Estimated by a model fitted to DFT

With estimated HSE06, we obtain for substitutional Sn on the Si sublattice beside Sc substituting for Si in β-Si3N4 (remark: shallow levels aren't counted) a ε(0/-1) − E_V of 0.67 eV.

Calculations on B on Al's site next to Mn on Al's site in wurtzite AlN in P63mc with ML-HSE06 (remark: shallow levels aren't counted) yield a thermodynamic charge transition level (0/-1) from the valence band of 2.35 eV.

With ML-HSE06, we obtain for the Zr_Hf-Mn_i pair in polar orthorhombic HfO2 (remark: shallow levels aren't counted) a position of the +4/+3 level above the VBM of 1.49 eV.

Calculations on the Au_C-Ti_Si pair in 4H-SiC with estimated HSE06 (remark: shallow levels aren't counted) yield a location of ε(0/-1) above the valence band edge of 1.45 eV.

Calculations on a chlorine atom at an interstitial site beside a carbon interstitial in zinc-blende GaAs with ML-HSE06 (remark: shallow levels aren't counted) yield a transition level for 0/-1 relative to the VBM of 0.91 eV.

With surrogate HSE06, we obtain for Ta substituting for Al paired with an extra, interstitial Al atom in zinc-blende AlAs (remark: shallow levels aren't counted) a E(+1/0) − E_VBM of 2.03 eV.

With estimated HSE06, we obtain for a Na atom occupying a Sc site next to Y in place of one Sc atom in cubic Sc2O3 (remark: shallow levels aren't counted) a thermodynamic 0/-2 level above the valence band of 1.15 eV.

With ML-HSE06, we obtain for the Si_Ce-O_i complex in cubic CeO2 (remark: shallow levels aren't counted) a E(0/-2) − E_VBM of 2.27 eV.

Calculations on the nearest-neighbour configuration of the N interstitial and an extra Ni atom between lattice sites in c-Si with ML-predicted HSE06 (remark: shallow levels aren't counted) yield a E(+1/0) − E_VBM of 0.5 eV.

With estimated HSE06, we obtain for As on Ge's site next to C on Si's site in SiGe, ordered as zinc blende (the real alloy is random) (remark: shallow levels aren't counted) an energy of the +1/0 transition above the valence band top of 0.71 eV.

Calculations on an interstitial N atom next to substitutional Sc on the In site in bixbyite In2O3 in Ia-3 with ML-estimated HSE06 (remark: shallow levels aren't counted) yield a 0/-1 level, VBM-referenced of 2.3 eV.

Calculations on a vacant Ti site and B substituting for Ti side by side in anatase TiO2 in I41/amd with ML-estimated HSE06 (remark: shallow levels aren't counted) yield a ε(0/-1) referenced to the valence band edge of 1.14 eV.

Calculations on the Na interstitial paired with substitutional As on the O site at nearest-neighbour distance in HfZrO4 in Pc (an ordered alloy) with surrogate HSE06 (remark: shallow levels aren't counted) yield a ε(+6/+4) − E_V of 1.65 eV.

Calculations on a complex of an interstitial O atom and Lu substituting for Ga at nearest-neighbour separation in wurtzite GaN with ML-estimated HSE06 (remark: shallow levels aren't counted) yield a +1/0 thermodynamic level (from VBM) of 0.35 eV.

With ML-predicted HSE06, we obtain for interstitial H next to interstitial vanadium (V, which isn't a vacancy) in monoclinic ZrO2 in P21/c (remark: shallow levels aren't counted) a donor level (+1/0) above Ev of 3.56 eV.

Calculations on a nearest-neighbor pair of S replacing an O atom and Fe on the Si site in alpha-quartz SiO2 in P3221 with surrogate HSE06 (remark: shallow levels aren't counted) yield a transition level above valence band (+3/+2) of 0.02 eV.

With estimated HSE06, we obtain for a Na atom at an interstitial site beside Sc on the Y site in cubic Y2O3 in Ia-3 (remark: shallow levels aren't counted) a ε(+1/0) above the valence band maximum of 5.15 eV.

Calculations on the Ti_Al-Cr_i complex in corundum (Al2O3) with ML-estimated HSE06 (remark: shallow levels aren't counted) yield a thermodynamic -1/-2 level above the valence band of 7.93 eV.

Calculations on I at an O site paired with a N atom occupying an O site in rutile SnO2 with ML-estimated HSE06 (remark: shallow levels aren't counted) yield a transition level above valence band (+2/+1) of 1.18 eV.

With surrogate HSE06, we obtain for the P_Mg-Se_O complex in rock-salt MgO (remark: shallow levels aren't counted) a position of the +1/-1 level above the VBM of 5.13 eV.

Calculations on an Al_Si substitution paired with a missing Hf atom in hafnon (HfSiO4) with ML-HSE06 (remark: shallow levels aren't counted) yield a transition level above valence band (+1/0) of 0.95 eV.

With ML-estimated HSE06, we obtain for S on the Se sublattice next to Ga on the Se sublattice in zinc-blende ZnSe (remark: shallow levels aren't counted) a transition level above valence band (+3/+1) of 0.15 eV.

With ML-predicted HSE06, we obtain for a complex of a single Ta atom replacing W and substitutional Al on the W site at nearest-neighbour separation in bulk 2H-WSe2 (remark: shallow levels aren't counted) a -1/-2 thermodynamic level (from VBM) of 0.73 eV.

With ML-HSE06, we obtain for an extra, interstitial Fe atom beside a Zn_Ge substitution in germanium (remark: shallow levels aren't counted) a 0/-1 thermodynamic level (from VBM) of 0.21 eV.